Machine-learning estimates, not calculations

cubic HfC (100)/hexagonal AlN (11-20) junction by surrogate r2SCAN+rVV10 (remark: this method failed a lab check: work of separation) -> work of separation 1.31 J/m^2
MAX-phase Ti2GaN (0001)/orthorhombic ZnSiN2 (100) junction by surrogate r2SCAN+rVV10 (remark: this method failed a lab check: work of separation) -> work of separation 4.08 J/m^2
orthorhombic Ni2Ge (101)/β-Ta2N (10-10) junction by surrogate r2SCAN+rVV10 -> work of separation 3.72 J/m^2
cubic RhSi (111)/trigonal CaMg2As2 (0001) junction by surrogate r2SCAN+rVV10 (remark: this method failed a lab check: work of separation) -> work of separation 1.91 J/m^2
bcc W (111)/fluorite-type PrH2 (111) junction by surrogate r2SCAN+rVV10 -> work of separation 2.74 J/m^2
K (110) on a ZnWO4 (010) substrate by surrogate r2SCAN+rVV10 (remark: this method failed a lab check: a work of adhesion's change between two substrates) -> work of separation 0.78 J/m^2
Fm-3m LaS(100) on I4/mmm HfH2(101) by surrogate r2SCAN+rVV10 -> work of separation 1.12 J/m^2
Fm-3m NaCl(100) on Fm-3m K2SnCl6(110) by surrogate r2SCAN+rVV10 -> work of separation 0.11 J/m^2
F-43m ZnTe(110) on Pm-3m Na3OCl(100) by surrogate r2SCAN+rVV10 -> work of separation 0.47 J/m^2
trigonal V6C5 (0001)/hexagonal WSe2 (0001) junction by surrogate r2SCAN+rVV10 (remark: this method failed a lab check: work of separation) -> work of separation 0.35 J/m^2
cubic Si (110)/tetragonal Ba4Sb2O (101) junction by surrogate r2SCAN+rVV10 -> work of separation 1.4 J/m^2
P4/mmm MnPd(001) on I41/amd HfSiO4(101) by surrogate r2SCAN+rVV10 (remark: this method failed a lab check: work of separation) -> work of separation 1.5 J/m^2
C2/c SrGa4O7(001) on Pm-3m Ca3SnO(110) by surrogate r2SCAN+rVV10 -> work of separation 2.01 J/m^2
B2 TbMg (100)/trigonal CaI2 (0001) junction by surrogate r2SCAN+rVV10 (remark: this method failed a lab check: work of separation) -> work of separation 0.59 J/m^2
L12 Ni3Si (111)/hexagonal MoSe2 (0001) junction by surrogate r2SCAN+rVV10 (remark: this method failed a lab check: work of separation) -> work of separation 1.09 J/m^2
Ni (001) on a TiSi (001) substrate by surrogate r2SCAN+rVV10 (remark: this method has passed no lab check, and failed one on pairs that react) -> work of separation 4.15 J/m^2
Ba (110) on a VN (110) substrate by surrogate r2SCAN+rVV10 (remark: this method has passed no lab check, and failed one on pairs that react) -> work of separation 2.27 J/m^2
hexagonal Nb5N6 (0001)/rhombohedral Sr3P2O8 (0001) junction by surrogate r2SCAN+rVV10 (remark: this method failed a lab check: work of separation) -> work of separation 2.35 J/m^2
rutile IrO2 (100)/WC-type MoP (10-11) junction by surrogate r2SCAN+rVV10 -> work of separation 3.51 J/m^2
Pbam Y4C5(110) on R-3m RbErO2(10-14) by surrogate r2SCAN+rVV10 (remark: this method failed a lab check: work of separation) -> work of separation 1.06 J/m^2
Fddd Ag2SeO4(011) on I4/mmm Ba2ZrS4(001) by surrogate r2SCAN+rVV10 -> work of separation 0.95 J/m^2
orthorhombic Ca2SnO4 (101)/trigonal SrZn2P2 (10-11) junction by surrogate r2SCAN+rVV10 -> work of separation 1.03 J/m^2
L12 ScRh3 (111)/α-Cr2O3 (01-12) junction by surrogate r2SCAN+rVV10 (remark: this method failed a lab check: work of separation) -> work of separation 2.37 J/m^2
I4/mmm Hf3Te2(001) on Pnma Ni3B(011) by surrogate r2SCAN+rVV10 -> work of separation 1.43 J/m^2